Estimates from a network trained on simulations for known or invented materials (not first-principles results):

With ML-r²SCAN with HSE06 band edges, we obtain for Nb on Si's site in ZnSiAsP (space group Cc) (remark: further charges may be stable) a (0/-1) level's depth below the conduction band minimum of 0.53 eV.
With ML-r²SCAN+rVV10 with HSE06 band edges, we obtain for N at the Te position in monoclinic Nb2GeTe4 (space group #14) (remark: further charges may be stable) a (0/-1) level's depth below the conduction band minimum of 0.14 eV.
With ML-r²SCAN with HSE06 band edges, we obtain for O vacancy in Ba2Sr(BO3)2 (space group P4332) (remark: further charges may be stable) a (0/-1) level's depth below the conduction band minimum of 0.30 eV.
With ML-r²SCAN with HSE06 band edges, we obtain for N at the O position in tetragonal Sr4CaO5 (space group #87) (remark: further charges may be stable) a (0/-1) level's depth below the conduction band minimum of 2.31 eV.
Calculations on Li at the Ca position in monoclinic CaGa2O4 (space group #14) with ML-HSE06 (remark: further charges may be stable) yield a (0/-1) level's depth below the conduction band minimum of 3.64 eV.
Calculations on Cr at the Cu position in monoclinic BiCuO2 (space group #11) with ML-r²SCAN+rVV10 with HSE06 band edges (remark: further charges may be stable) yield a (0/-1) level's depth below the conduction band minimum of 0.06 eV.
Calculations on Al on Mg's site in HgMg3Te4 (space group P-43m) with ML-HSE06 (remark: further charges may be stable) yield a (0/-1) level's depth below the conduction band minimum of 0.01 eV.
Calculations on Sn on Ga's site in BiIn2GaS6 (space group P21/m) with ML-r²SCAN+rVV10 with HSE06 band edges (remark: further charges may be stable) yield a (0/-1) level's depth below the conduction band minimum of 0.72 eV.
With ML-r²SCAN with HSE06 band edges, we obtain for K at the O position in monoclinic HfBi4P10H2O32 (space group #15) (remark: further charges may be stable) a (0/-1) level's depth below the conduction band minimum of 1.75 eV.
With ML-r²SCAN with HSE06 band edges, we obtain for Mg at the Sn position in tetragonal BeSnAs2 (space group #122) (remark: further charges may be stable) a (0/-1) level's depth below the conduction band minimum of 1.28 eV.
Calculations on Bi at the Te position in orthorhombic AgAlTeSe (space group #24) with ML-HSE06 (remark: further charges may be stable) yield a (0/-1) level's depth below the conduction band minimum of 1.00 eV.
With ML-r²SCAN+rVV10 with HSE06 band edges, we obtain for the F self-interstitial in monoclinic CaS2F10 (space group #15) (remark: further charges may be stable) a (0/-1) level's depth below the conduction band minimum of 3.71 eV.
Calculations on N at the O position in orthorhombic Ba3Sb2O (space group #55) with ML-r²SCAN+rVV10 with HSE06 band edges (remark: further charges may be stable) yield a (0/-1) level's depth below the conduction band minimum of 0.53 eV.
With ML-r²SCAN with HSE06 band edges, we obtain for Si at the B position in monoclinic AlB2N3 (space group #4) (remark: further charges may be stable) a (0/-1) level's depth below the conduction band minimum of 0.91 eV.
Calculations on F at the Se position in hexagonal W2MoSe6 (space group #187) with ML-HSE06 (remark: further charges may be stable) yield a (0/-1) level's depth below the conduction band minimum of 0.05 eV.
With ML-DD-RSH-CAM, we obtain for Li at the Zn position in monoclinic ZnGeAsP (space group #9) (remark: further charges may be stable) a (0/-1) level's depth below the conduction band minimum of 1.64 eV.